Machine-learning estimates, not calculations

4H-SiC, vacancy-assisted diffusion of substitutional indium on silicon sites, 1+ charge state by surrogate hybrid DFT (HSE06) => migration barrier 7.08 eV
anatase TiO$_2$, vacancy-assisted diffusion of substitutional bromine on oxygen sites, 1+ charge state by ML-predicted hybrid DFT (HSE06) => migration barrier 2.7 eV
gallium antimonide (GaSb), interstitial fluorine diffusion, 1- charge state by ML-estimated DFT (r2SCAN) => migration barrier 0.95 eV
tetragonal ZrO$_2$, interstitial ruthenium diffusion, 3+ charge state by estimated DFT (r2SCAN) => migration barrier 2.56 eV
θ-Al$_2$O$_3$, interstitial platinum diffusion, 1+ charge state by estimated DFT (r2SCAN) => migration barrier 0.57 eV
Sc2O3 (Ia-3), Ba migration by the interstitial mechanism, bixbyite, charge +2 by ML-hybrid DFT (HSE06) => migration barrier 2.12 eV
Si, interstitial chlorine diffusion, 1- charge state by ML-estimated DFT (r2SCAN) => migration barrier 1.1 eV